Estimates from a network trained on simulations for possibly hypothetical materials (not simulated directly)

Formula	Symmetry	Case	Theory	Remark	Transition level below conduction band (0/-1) [eV]
In2Si2O7	P2_1/c, no. 14	Al incorporated on the Si sublattice	ML-HSE	further charges may be stable	3.45
C10H6Br2O4	P-1, no. 2	Br vacancy	ML-DD-RSH-CAM	further charges may be stable	1.38
InGa7As8	F-43m	C on As's site	ML-r2SCAN with HSE06 band edges	further charges may be stable	1.03
Na3Cu3Sb2	R-3m	V on Sb's site	ML-r2SCAN+rVV10 with HSE06 band edges	further charges may be stable	0.34
Cd2Si2As3P	C2	S on As's site	ML-r2SCAN with HSE06 band edges	further charges may be stable	0.06
orthorhombic Ca2Sn	-	Sn self-interstitial	ML-r2SCAN with HSE06 band edges	further charges may be stable	0.11
Mg2HfO4	C2/m, no. 12	Nb incorporated on the Hf sublattice	ML-r2SCAN with HSE06 band edges	further charges may be stable	0.63
RbCuTeS3	Pbca	C on Te's site	ML-r2SCAN+rVV10 with HSE06 band edges	further charges may be stable	0.67